At the ML-r²SCAN level, a neutral O vacancy in Pb3W2O9 (R-3c) (O-rich) shows a formation energy of 4.42 eV.

According to ML-r²SCAN, a neutral vacant Ru site in LaRu2Sn2B (P4/mmm) (ruthenium-rich environment) has a formation energy of 1.61 eV.

At the ML-r²SCAN level, a neutral vacant Te site in BaAgPuTe3 (Cmcm) (tellurium-rich environment) shows a formation energy of 2.63 eV.

According to ML-r²SCAN+rVV10, a neutral Br vacancy in C14H28Co3Br6O20P4 (P-1) (Br-rich) has a formation energy of 2.22 eV.

At the ML-r²SCAN level, a neutral N vacancy in RbVN2 (Pbca) (N-rich) shows a formation energy of 2.89 eV.

At the ML-r²SCAN level, a neutral vacant N site in ScZr2N2 (Cmc2_1) (nitrogen-rich environment) shows a formation energy of 4.45 eV.

According to ML-r²SCAN+rVV10, a neutral Sn vacancy in Ba6SrCaSn4 (R3) (Sn-rich) has a formation energy of 2.68 eV.

At the ML-r²SCAN level, a neutral vacant Y site in Y2Sc2CBi2 (I4/mmm) (yttrium-rich environment) shows a formation energy of 1.74 eV.

According to ML-r²SCAN, a neutral S vacancy in NaY2PS2 (P-3m1) (S-rich) has a formation energy of 4.64 eV.

According to ML-r²SCAN, a neutral vacant Ti site in Ti5Ga2Si2 (Cmce) (titanium-rich environment) has a formation energy of 2.70 eV.

At the ML-r²SCAN+rVV10 level, a neutral vacant Ta site in Li3TaSeS3 (R3m) (tantalum-rich environment) shows a formation energy of 6.60 eV.

At the ML-r²SCAN level, a neutral La vacancy in LaMn12 (I4/mmm) (La-rich) shows a formation energy of 3.45 eV.

At the ML-r²SCAN+U level, a neutral vacant vanadium site in SrV4S9 (P2/c) (vanadium-rich environment) shows a formation energy of 3.72 eV.

According to ML-r²SCAN, a neutral vacant Al site in EuPt2Al (Pnma) (aluminum-rich environment) has a formation energy of 2.47 eV.

At the ML-r²SCAN level, a neutral vacant P site in Zr5Ge3P (P6_3/mcm) (phosphorus-rich environment) shows a formation energy of 2.86 eV.

At the ML-r²SCAN level, a neutral N vacancy in Co6Re5C4N4 (I4/m) (N-rich) shows a formation energy of 1.16 eV.

At the ML-r²SCAN level, a neutral vacant N site in Rh3AlN4 (Pm) (nitrogen-rich environment) shows a formation energy of 0.21 eV.

At the ML-r²SCAN level, a neutral vacant Ta site in bismuth orthotantalate (P2/c) (tantalum-rich environment) shows a formation energy of 14.74 eV.

At the ML-r²SCAN+rVV10 level, a neutral vacant O site in AgI3O8 (Pnc2) (oxygen-rich environment) shows a formation energy of 1.10 eV.

At the ML-r²SCAN level, a neutral vacant O site in Ba3ZnO4 (Pmm2) (oxygen-rich environment) shows a formation energy of 4.29 eV.

According to ML-r²SCAN, a neutral vacant Cu site in Ca2CuZn2P3 (P6_3/mmc) (copper-rich environment) has a formation energy of 0.24 eV.

At the ML-r²SCAN level, a neutral vacant Ru site in Y6Zr2Cu3RuRh2 (R-3m) (ruthenium-rich environment) shows a formation energy of 1.95 eV.

At the ML-r²SCAN+rVV10 level, a neutral vacant K site in KAl2PSe2 (P-4m2) (potassium-rich environment) shows a formation energy of 2.87 eV.

At the ML-r²SCAN level, a neutral vacant In site in In2AlN3 (P6_3mc) (indium-rich environment) shows a formation energy of 5.42 eV.